Machine-learning estimates, not calculations

We ran ML-predicted DFT-r2SCAN on diffusion of interstitial Cu in monoclinic ZrO2 (P2_1/c, #14) (monoclinic, q=0) and found that its migration barrier is 1.88 eV. When vacancy-assisted diffusion of substitutional Cu on Al sites in Al is calculated with estimated DFT-r2SCAN, the migration barrier is 0.79 eV. We ran estimated DFT-r2SCAN on H migration by the vacancy mechanism in SiC (F-43m) (3C, on Si's site, paired with a vacancy of Si, charge -1) and found that its migration barrier is 4.6 eV. We ran ML-predicted DFT-r2SCAN on diffusion of interstitial Ta in cubic BAs (F-43m, #216) (zinc-blende, q=+2) and found that its migration barrier is 2.83 eV.